trigonal Ba3ScSbTeS3 in P-3 was studied in ML-HSEsol, where its formation energy equals -1.94 eV per atom.
Within ML-r2SCAN meta-GGA, cubic CaSrSi in P2_13 is found to have a formation energy of -0.43 eV per atom.